These calculated values have been blurred a little, so none is exact

GaN, complex of a B-for-Ga substitution and a Li-for-Ga substitution (BGa–LiGa); approximate DFT-HSE06 (remark: the host may rearrange around B_Ga–Li_Ga(+2)); binding energy of the complex for Fermi level at the valence band maximum (> 0 is attractive): 0.91 eV
monoclinic HfO2 in P2_1/c, complex of an Al-for-Hf substitution and a Ti-for-Hf substitution (AlHf–TiHf); approximate DFT-HSE06; (-/2-) charge transition level below the CBM: 1.62 eV
beta-Si3N4 in P6_3/m, complex of a B-for-Si substitution and a vacant N site (BSi–VN); approximate DFT-HSE06; binding energy of the complex for B_Si^{-} + Vac_N^{+} → (B_Si-Vac_N)^{0} (> 0 is attractive): 2.96 eV
sapphire (Al2O3), complex of a Cl-for-O substitution and a Si-for-Al substitution (ClO–SiAl); approximate DFT-HSE06 (remark: Cl_O–Si_Al(-2) has rearranged away from the named sites; the host may rearrange around Cl_O–Si_Al(-2); the host may rearrange around Cl_O(-1); some electrons of Si_Al(-3) may be the host's own); binding energy of the complex for Fermi level at the conduction band minimum (> 0 is attractive): 1.74 eV
AlN, complex of a Ga-for-Al substitution and a vacant N site (GaAl–VN); approximate DFT-HSE06; binding energy of the complex for Ga_Al^{0} + Vac_N^{0} → (Ga_Al-Vac_N)^{0} (> 0 is attractive): 0.69 eV
monoclinic ZrO2, complex of a F-for-O substitution and a N-for-O substitution (FO–NO); approximate DFT-HSE06; binding energy of the complex for F_O^{+} + N_O^{2+} → (F_O-N_O)^{3+} (> 0 is attractive): -0.33 eV
α-quartz SiO2, S–vacancy pair moving on the O sublattice, q=0; approximate DFT-r2SCAN (remark: At the highest saddle the closed shell isn't the lowest electronic state); E_m along [0 0 1]: 4.86 eV
4H-SiC in P6_3mc, complex of an O-for-C substitution and an O-for-C substitution (OC–OC); approximate DFT-HSE06; binding energy of the complex for O_C^{0} + O_C^{0} → (O_C-O_C)^{0} (> 0 is attractive): 1.6 eV